compound; space group; case; functional; remark; result
AlCr2OsO6; P6322, hexagonal; -; ML-r2SCAN+U; -; bulk modulus B 239 GPa
zircon-type TiSiO4; -; Ti_i defect; ML-HSE06 hybrid DFT; further charges may be stable; transition level ε(0/1+) measured from the VBM 4.28 eV
MgInCoS3; I-4, tetragonal; -; ML-HSE06 hybrid DFT; -; predicted VBM–CBM gap 2.30 eV
(011)-oriented NaBi4ReO10 surface; P-1, triclinic; -; ML-r2SCAN meta-GGA; -; ionization potential 5.43 eV
(130)-oriented K2CuSb surface; Cmcm, orthorhombic; -; an ML model of the study of adsorption in HSE06+D4 (starting from r2SCAN+rVV10's structures); -; ΔE_S* (HSE06+D4) -1.39 eV
Ba3InSe4Br; I4/mcm, tetragonal; vanadium substitutional on indium; ML-DD-RSH-CAM; further charges may be stable; transition level ε(0/1+) measured from the VBM 1.04 eV
Au2Al2SeS3; C2, monoclinic; -; ML-HSE06+D3; -; predicted VBM–CBM gap 2.74 eV
(011)-oriented La2Pd6Cu surface; C2/m, monoclinic; -; ML-r2SCAN meta-GGA; -; specific surface energy 1.32 J/m^2
GeTe(11-20) [R3m] grown on AgAlS2(110) [I-42d], fit 2; -; -; ML-r2SCAN+rVV10; this method failed a lab check; interface separation energy 0.46 J/m^2
amorphous 50.4Y2O3·49.6WO3; -; -; ML-r2SCAN meta-GGA; a learned potential made the glass; dielectric constant κ (static) 16.7
VPd3 contact to CdS(0001); -; -; ML-r2SCAN meta-GGA; -; interface energy per unit area 0.64 J/m^2
Tm2O3; Ia-3, cubic; -; ML-r2SCAN meta-GGA; without LO-TO splitting; highest-frequency Γ mode without LO–TO splitting 610 cm-1
Sr4GeSiAs4O14; P1, triclinic; -; ML-HSE06 hybrid DFT; -; predicted VBM–CBM gap 4.76 eV
(011)-oriented BSbO4 surface; P21/c, monoclinic; -; ML-r2SCAN meta-GGA; -; ionization potential 8.19 eV
Ba6SrFeSn8O24; P3, trigonal; -; ML-r2SCANh; -; predicted VBM–CBM gap 1.09 eV
MnPt3O6; Cmmm, orthorhombic; -; ML-PBEsol+U; -; static dielectric constant 16.8